Estimated by a model fitted to DFT

Within ML-estimated r2SCAN+rVV10, TaSi₂ (0001) (P6₄22) with a NbB₂ (0001) (P6/mmm) overlayer is found to have a work of separation of 5.24 J/m². Within ML-estimated r2SCAN+rVV10, I4/mmm ZrAl3(001) on P-3m1 Pr2O2Se(01-11) (remark: this method failed a lab check: work of separation) is found to have a work of separation of 1.33 J/m². Yb (110) (Fm-3m) with a VTc (111) (Pm-3m) overlayer was studied in ML-estimated r2SCAN+rVV10, where its work of separation equals 2.73 J/m². Within ML-estimated r2SCAN+rVV10, HfO₂ (010) (Pbca) with a Nb₃Te (110) (Pm-3n) overlayer (remark: this method failed a lab check: work of separation) is found to have a work of separation of 2.46 J/m². CaSO₄ (010) (Cmcm) with a K₂SnCl₆ (100) (Fm-3m) overlayer was studied in ML-estimated r2SCAN+rVV10, where its work of separation equals 0.4 J/m². CoSn₂ (110) (I4/mcm) with a Fe₄N (110) (Pm-3m) overlayer was studied in ML-estimated r2SCAN+rVV10, where its work of separation equals 3.55 J/m². Within ML-estimated r2SCAN+rVV10, I4/mmm TiGa3(001) on P63/mcm Ti5Si3(0001) is found to have a work of separation of 3.14 J/m². GaAs (100) (F-43m) with a MnGa (001) (P4/mmm) overlayer was studied in ML-estimated r2SCAN+rVV10 (remark: this method failed a lab check: work of separation), where its work of separation equals 2.56 J/m². ScPt₃ (100) (Pm-3m) with a Ti₅Te₄ (110) (I4/m) overlayer was studied in ML-estimated r2SCAN+rVV10, where its work of separation equals 2.33 J/m². Within ML-estimated r2SCAN+rVV10, ZnSb (010) (Pbca) with a Cr₂AlC (0001) (P6₃/mmc) overlayer (remark: this method failed a lab check: work of separation) is found to have a work of separation of 2.66 J/m². TaAs₂ (10-1) (C2/m) with a PdGe (101) (Pnma) overlayer was studied in ML-estimated r2SCAN+rVV10, where its work of separation equals 2.11 J/m². AgGaSe₂ (101) (I-42d) with a Ni₂B (211) (I4/mcm) overlayer was studied in ML-estimated r2SCAN+rVV10 (remark: this method failed a lab check: work of separation), where its work of separation equals 1.64 J/m². Cmcm ZrSi2(010) on P21/c Pt5Se4(001) was studied in ML-estimated r2SCAN+rVV10, where its work of separation equals 2.64 J/m². Within ML-estimated r2SCAN+rVV10, La₂SiO₅ (100) with an Ir (111) overlayer (remark: this method failed a lab check: a work of adhesion's change between two substrates) is found to have a work of separation of 1.09 J/m². Within ML-estimated r2SCAN+rVV10, C2/m NiPS3(001) on P63/mmc AgCoO2(0001) is found to have a work of separation of 1.03 J/m². I4/m Ti4O5(100) on Fm-3m SrS(100) was studied in ML-estimated r2SCAN+rVV10 (remark: this method failed a lab check: work of separation), where its work of separation equals 1 J/m². Within ML-estimated r2SCAN+rVV10, P63/mmc RhTe(10-11) on P4132 Mo3Al2C(110) is found to have a work of separation of 3.29 J/m². Nb₂AlC (10-10) (P6₃/mmc) with a Pt₂Ge₃ (100) (Pnma) overlayer was studied in ML-estimated r2SCAN+rVV10, where its work of separation equals 2.53 J/m². Ir(111) on V-ended V2AlC(0001) (211 MAX structure) was studied in ML-estimated r2SCAN+rVV10 (remark: this method has passed no lab check, and failed one on pairs that react), where its work of separation equals 6.29 J/m². Within ML-estimated r2SCAN+rVV10, Li (100) (Im-3m) with a Co₂AlSi₂ (0001) (P-3m1) overlayer is found to have a work of separation of 2.58 J/m². Ag₂ZnSnS₄ (001) (I-42m) with a Sb₂Se₃ (100) (Pnma) overlayer was studied in ML-estimated r2SCAN+rVV10, where its work of separation equals 0.34 J/m². Within ML-estimated r2SCAN+rVV10, TbHg (100) (Pm-3m) with a Ta₄AlC₃ (0001) (P6₃/mmc) overlayer is found to have a work of separation of 3.35 J/m². Li₃Sb (111) (Fm-3m) with a V₃S (101) (I-42m) overlayer was studied in ML-estimated r2SCAN+rVV10 (remark: this method failed a lab check: work of separation), where its work of separation equals 1.28 J/m². Within ML-estimated r2SCAN+rVV10, Ta₂AlC (0001) (P6₃/mmc) with an In (001) (I4/mmm) overlayer is found to have a work of separation of 3.05 J/m².